Machine-learning estimates, not calculations

ML-r2SCAN+rVV10 predicts that CoSi (100) grown on IrO2 (110) has a work of separation per unit area of 2.7 J m-2.